Calculated results with some random noise added

{"formula": "HfO2", "case": "interstitial Cr atom with charge +3, polar orthorhombic, unpaired electrons: 3", "xc": "approximate r2SCAN", "migration energy (along [0 0 1]) [eV]": 3.52}